- P42/nmc ZrO2(101) covered by Pm-3m TiIr3(110): ML-r2SCAN+rVV10 with HSE06 band edges (remark: this method failed a lab check) Schottky barrier to the conduction band 2.02 eV
- Pnma Sb2S3(100) covered by Fd-3m LuIr2(110): ML-r2SCAN+rVV10 with HSE06 band edges (remark: this method failed a lab check) Schottky barrier to the conduction band 0.79 eV
- Fm-3m Co2FeAl(110) on P2/c ScTaO4(010): ML-r2SCAN+rVV10 with HSE06 band edges (remark: this method failed a lab check) Schottky barrier to the conduction band 1.62 eV
- R-3m KLaSe2(0001) covered by Fd-3m TiW(100) [bcc (100)]: ML-r2SCAN+rVV10 with HSE06 band edges (remark: this method failed a lab check) Schottky barrier to the conduction band 2.33 eV
- R-3m CaCN2(01-12) covered by P21/m ZrTe3(001): ML-r2SCAN+rVV10 with HSE06 band edges (remark: this method failed a lab check) Schottky barrier to the conduction band 4.21 eV
- I-43d Bi4Si3O12(110) covered by I4/mcm CuAl2(110): ML-r2SCAN+rVV10 with HSE06 band edges (remark: this method failed a lab check) Schottky barrier to the conduction band 1.81 eV
- R-3m Ge4As2Te7(0001) covered by Pnma NiSi(111): ML-r2SCAN+rVV10 with HSE06 band edges (remark: this method failed a lab check) Schottky barrier to the conduction band 0.10 eV
- Fm-3m SrS(100) covered by Pnma PdSi(101): ML-r2SCAN+rVV10 with HSE06 band edges (remark: this method failed a lab check) Schottky barrier to the conduction band 1.29 eV
- P42/mnm NiF2(101) covered by P6/mmm NbAu2(10-10): ML-r2SCAN+rVV10 with HSE06 band edges (remark: this method failed a lab check) Schottky barrier to the conduction band 2.55 eV
- F-43m AlSb(110) covered by I41md NbP(103): ML-r2SCAN+rVV10 with HSE06 band edges (remark: this method failed a lab check) Schottky barrier to the conduction band 0.93 eV
- Im-3m Mo(110) on F-43m CdTe(110): ML-r2SCAN+rVV10 with HSE06 band edges (remark: this method failed a lab check) Schottky barrier to the conduction band -0.16 eV
- Fm-3m CoO(100) covered by Pm-3m FeCo(110): ML-r2SCAN+rVV10 with HSE06 band edges (remark: this method failed a lab check) Schottky barrier to the conduction band 2.22 eV
- Fm-3m Na2Te(110) covered by P4/mbm YB4(100): ML-r2SCAN+rVV10 with HSE06 band edges (remark: this method failed a lab check) Schottky barrier to the conduction band 0.87 eV
- P42/nmc HfO2(100) covered by Pm-3n V3Sb(111), coincidence cell 4: ML-r2SCAN+rVV10 with HSE06 band edges (remark: this method failed a lab check) Schottky barrier to the conduction band 1.79 eV
- P312 SrGeTeO6(11-22) covered by P6/mmm ScB2(0001): ML-r2SCAN+rVV10 with HSE06 band edges (remark: this method failed a lab check) Schottky barrier to the conduction band 0.65 eV
- P63mc GaN(10-10) covered by Fd-3m YIr2(110): ML-r2SCAN+rVV10 with HSE06 band edges (remark: this method failed a lab check) Schottky barrier to the conduction band 1.31 eV